Properties predicted by machine learning for known or invented materials.

ML-r²SCAN predicts that the Rh_Al–Al_Rh double antisite in Rh-Al compound RhAl (P2_13) (charge: 0) has an energy to exchange two nearby atoms of 3.1 eV.
ML-r2SCAN+rVV10 gives amorphous 81.8Ta2O5·18.2MgO (remark: a learned potential made the glass) a Young's modulus of 94 GPa.
ML-r²SCAN predicts that a (100) slab of indium aluminum arsenide (In7AlAs8) (F-43m) (from the bulk band edges) has an ionization energy of 4.8 eV.
ML-HSE gives KLaC4N2O7 (I41/amd) an electronic permittivity of 2.6.
ML-r2SCAN+rVV10 predicts that a (100) slab of Sr4In2Te2S5 (P4/mbm) has an ionization energy of 5.2 eV.
ML-r2SCAN+rVV10 predicts that amorphous In13Si9Se78 (remark: a learned potential made the glass) has a Young's modulus of 17 GPa.
ML-r²SCAN predicts that a VPt/Ge (111) Schottky contact has an interface energy of 0.6 J/m².
ML-r²SCAN gives a neutral Ca vacancy in calcium silver phosphide (CaAgP) (P6_3/mmc) (Ca-rich) a formation energy of 2.7 eV.
ML-r2SCAN+rVV10 with HSE06 band edges gives the β-silicon nitride-type Si3N4 (0001)–TiAl (101) interface an electron barrier of 3.5 eV.
ML-r2SCAN+rVV10 with HSE06 band edges gives the MgCu2 (100) (Fd-3m)/LiF (100) (Fm-3m) contact (remark: this method failed a lab check) an electron barrier of 4.7 eV.
ML-r²SCAN gives PdGa5 on AlAs(001) an interface energy of 0.5 J/m².
ML-r2SCAN+rVV10 gives a dilute Sb impurity in C (P6_3/mmc) a heat of solution from its element of 7.3 eV.
ML-r2SCAN+rVV10 predicts that Si3GeTe4 (R3m) has a mean lattice thermal conductivity with one isotope of each element at 300 K by the Boltzmann equation in r2SCAN of 4 W/(m K).
ML-r2SCAN+rVV10 gives amorphous Sn45Al31Zn20Ga4 oxide (remark: a learned potential made the glass) a Young's modulus of 133 GPa.
ML-r2SCAN+rVV10 with HSE06 band edges predicts that RbI (100) (Fm-3m) on a Mg2Si (110) (Fm-3m) substrate, fit 2 has a valence offset (film less substrate) of -3.4 eV.
ML-DD-RSH-CAM predicts that Al-site Si in gallium aluminum nitride (GaAlN2) (P-4m2) (remark: further charges may be stable) has a transition level above valence band (+1/0) of 4.8 eV.
ML-r2SCAN+rVV10 predicts that YGa2 (10-11) (P6/mmm) on a NaI (100) (Fm-3m) substrate (remark: this method failed a lab check) has a work of separation of 0.4 J/m².
ML-r2SCAN+rVV10 gives MnGe2O6 (P-31m) a mean electron effective mass of 1.8 m_e.
ML-HSE gives amorphous 82SiO2·18MgO (remark: a learned potential made the glass) a predicted gap with tail states of 5.7 eV.
an ML model of a dielectric-dependent hybrid + SOC predicts that the KTa0.25Nb0.75O3–Ba0.5Ca0.5HfO3 heterointerface, coherently strained to (001)-oriented SrHf0.5Sn0.5O3 (remark: this method failed a lab check) has an electron barrier from the first layer into the second of 2.6 eV.
an ML model of the study of adsorption in HSE06 (starting from r2SCAN's structures) predicts that a (021) slab of silver copper zinc oxide (AgCu4ZnO8) (Cm) has an adsorption energy of H by HSE06 of -2.4 eV.
ML-r2SCAN+rVV10 on a learned potential's paths predicts that Mg_{i} migration in magnesium selenide (MgSe) (P6_3mc) (ion charge: 2, path: the easiest) has a migration barrier of 0.7 eV.
ML-r2SCAN+rVV10 with HSE06 band edges predicts that the 1L WSSe (Se side down)/ZrSiTe interface (remark: this method failed a lab check) has an electron barrier of 1.6 eV.
ML-r²SCAN predicts that amorphous 57SiO2·31.3MgO·6.7La2O3·5Al2O3 (remark: a learned potential made the glass) has a predicted gap with tail states of 4.4 eV.